Estimates for ideal, clean interfaces

ML-estimated r2SCAN+rVV10 run on hexagonal molybdenum ditelluride (0001)/orthorhombic potassium peroxide (111) finished: ideal work of separation = 0.27 J/m2
ML-estimated r2SCAN+rVV10 run on P63/mmc Ti2AlN(0001) on Pnnm InS(101) (remark: this method failed a lab check: work of separation) finished: ideal work of separation = 3.39 J/m2
ML-estimated r2SCAN+rVV10 run on cubic BaMoO₃ (100)/stannite silver zinc tin sulfide (110) (remark: this method failed a lab check: work of separation) finished: ideal work of separation = 1.31 J/m2
ML-estimated r2SCAN+rVV10 run on fcc aluminum (111)/hexagonal YCu₅ (0001) finished: ideal work of separation = 3.35 J/m2
ML-estimated r2SCAN+rVV10 run on trigonal tantalum hemicarbide (011̄1)/cubic copper niobium sulfide (110) (remark: this method failed a lab check: work of separation) finished: ideal work of separation = 1.85 J/m2
ML-estimated r2SCAN+rVV10 run on cubic niobium-tin (100)/cubic sodium chloride (100) (remark: this method failed a lab check: work of separation) finished: ideal work of separation = 0.61 J/m2
ML-estimated r2SCAN+rVV10 run on α-Po (100)/trigonal silicon ditelluride (011̄1) finished: ideal work of separation = 0.42 J/m2
ML-estimated r2SCAN+rVV10 run on trigonal Co₂AlSi₂ (0001)/hexagonal AuSn (101̄0) finished: ideal work of separation = 1.81 J/m2
ML-estimated r2SCAN+rVV10 run on orthorhombic Ti₉Se₂ (010)/hexagonal ruthenium (0001) finished: ideal work of separation = 3.55 J/m2
ML-estimated r2SCAN+rVV10 run on tetragonal lithium cyanamide (101)/orthorhombic TlAgTe (001) finished: ideal work of separation = 0.33 J/m2
ML-estimated r2SCAN+rVV10 run on rhodium (001) on titanium monoboride (210) (FeB type) (remark: this method has passed no lab check, and failed one on pairs that react) finished: ideal work of separation = 5.43 J/m2
ML-estimated r2SCAN+rVV10 run on ruthenium aluminide (110) on ZrO2-terminated barium zirconate (001) (cubic perovskite type) (remark: this method failed a lab check: a work of adhesion's change between two substrates) finished: ideal work of separation = 1.51 J/m2
ML-estimated r2SCAN+rVV10 run on orthorhombic La₃TaO₇ (100)/cubic rubidium oxide (100) finished: ideal work of separation = 1.43 J/m2
ML-estimated r2SCAN+rVV10 run on kagome CoSn (0001)/CsCl-type NdCd (111) finished: ideal work of separation = 3.35 J/m2
ML-estimated r2SCAN+rVV10 run on Pm-3m ScAl3(110) on Fm-3m Ba2MgWO6(111) (remark: this method failed a lab check: work of separation) finished: ideal work of separation = 1.75 J/m2
ML-estimated r2SCAN+rVV10 run on lead (111) on magnesium gallate (001) (spinel type) (remark: this method failed a lab check: a work of adhesion's change between two substrates) finished: ideal work of separation = 0.41 J/m2